* Fm-3m Ag(110) on R-3m Ca2Pt3O8(0001): ML-r2SCAN+rVV10 with HSE06 band edges (remark: this method failed a lab check) n-type Schottky barrier 1.2 eV
* BaOsPd<sub>2</sub> (space group #62), (001)-oriented surface: ML-r2SCAN work function Φ 2.5 eV
* La3Mg4Co4 (space group Immm), (114) surface: ML-r2SCAN specific surface energy 0.9 J/m^2
* TiGeTeO6 (space group P-31c): ML-r2SCAN+U (remark: without LO-TO splitting) highest optical phonon frequency at Γ 721 cm-1
* half-Heusler HoPdBi, H in an interstitial position (H<sub>i</sub>): ML-HSE06 (remark: further charges may be stable; 4f levels left out) E(0/−1) - E<sub>VBM</sub> 0.0 eV
* Fm-3m MgSe(100) deposited on F-43m ScPtSb(100): ML-r2SCAN+rVV10 (remark: this method failed a lab check) W<sub>sep</sub> 0.8 J/m^2
* Zr2CuZn3 (space group Pmm2): ML-r2SCAN ΔH<sub>f</sub> -0.3 eV atom⁻¹
* Fm-3m CaF2(110) on R-3m NaRhO2(10-14): ML-r2SCAN+rVV10 with HSE06 band edges valence band discontinuity ΔE<sub>v</sub> (positive if higher in the film) -4.5 eV
* I41md TaP(103) on R-3m Bi(0001): ML-r2SCAN+rVV10 (remark: this method failed a lab check) W<sub>sep</sub> 0.7 J/m^2
* Fe<sub>5</sub>GeO<sub>8</sub> (space group #216), (100)-oriented surface: an ML model of the study of adsorption in HSE06 (starting from r2SCAN's structures) ΔE_H* (HSE06) -0.9 eV
* MgCdSi2As4 (space group I-4): ML-r2SCANh high-frequency dielectric constant ε<sub>∞</sub> 9
* Lu<sub>6</sub>Hf<sub>4</sub>SbC<sub>6</sub> (space group #1): ML-r2SCAN shear modulus 80 GPa